Machine-learning estimates, not calculations

| Compound | Method | Remark | Work of separation [J/m²] |
|---|---|---|---|
| Fm-3m Rb2Se(110) on F-43m ZnSe(110) | surrogate r2SCAN+rVV10 | - | 0.59 |
| TbTe (100) grown on V3Sn (100) | surrogate r2SCAN+rVV10 | - | 1.64 |
| Ag (100) grown on LaPd3 (100) | surrogate r2SCAN+rVV10 | - | 3.19 |
| cubic La (100) grown on Ti2AlN (0001) | surrogate r2SCAN+rVV10 | - | 2.65 |
| Fm-3m Cu(110) on R-3m KSmS2(10-14) | surrogate r2SCAN+rVV10 | this method failed a lab check: work of separation | 1.09 |
| Cd (0001) grown on Bi2O2Se (112) | surrogate r2SCAN+rVV10 | this method failed a lab check: work of separation | 0.68 |
| WC (10-11) grown on BaF2 (111) | surrogate r2SCAN+rVV10 | this method failed a lab check: work of separation | 1.07 |
| Ga (010) deposited on Mo2N (100) (anti-anatase structure) | surrogate r2SCAN+rVV10 | this method has passed no lab check, and failed one on pairs that react | 2.71 |